Estimates, from a fitted model

Columns: ML-estimated thermal conductivity κ [W/(cm K)]; ML-estimated Debye temperature θ_D [K]; ML-estimated bulk modulus [GPa]
CuMo1.5Zr0.5S4 = 0.0175, 331, 91
SrFCuBiS3 = 0.0069, 246, 53
Sm2Zr2Pb3S10 = 0.0077, 249, 61
Al2In2WCl4O7 = 0.0207, 283, 45.2
TiAg2Se3 (P2_1/m, #11) = 0.00375, 171, 50
Sr3MoPd6O11 = 0.0222, 338, 107
LiSbICl3 = 0.00471, 160, 16.1
Ga2AlS3 = 0.071, 262, 31.0
Ni0.9Cd0.1O = 0.099, 547, 183
Gd5AgO8 = 0.0194, 354, 135
Ga5AgS8 = 0.0192, 287, 48.5
chromium sulfide chloride = 0.065, 296, 20.0
BeSnAs2 = 0.111, 347, 70
magnesium germanium arsenide = 0.084, 296, 63
MnAl2 = 0.189, 527, 97
Hf3Pt3Sb4 (I-43d, #220) = 0.0246, 247, 140
LuO2 = 0.068, 401, 185
Rb3Bi2I6Cl3 = 0.00236, 122, 13.6
RbAs2 = 0.0089, 159, 16.7
F-43m Zr0.85Ti0.15CoSb = 0.114, 393, 133
Ce25P33Pt49 = 0.0289, 234, 143
MgSb = 0.0290, 248, 42.1
CaSm2Ga2O7 = 0.0261, 481, 153
MoFeAs = 0.054, 419, 195